# Surrogate-model predictions for materials that may not exist

When rhombohedral Nb₃Ca₂Si (space group R-3m, No. 166) is calculated with ML-r²SCAN, the imaginary permittivity ε″ at 633 nm is 19.8.
When Tb on Ho's site in Ho4Al2O9 (space group P21/c) (in the growth that favours it most) is calculated with ML-r²SCAN with HSE06 band edges (remark: further charges may be stable), the formation energy (charge 0, Fermi level at VBM) is 0.06 eV.
When monoclinic AlCu₂Si (space group P2₁/m, No. 11) is calculated with ML-r²SCAN, the ε″ (interband, 1.5 eV) is 27.7.
We ran ML-r²SCAN on rhombohedral In₇Te₁₀ (space group R32, No. 155) and found that its cohesive energy E_c is 2.75 eV atom⁻¹.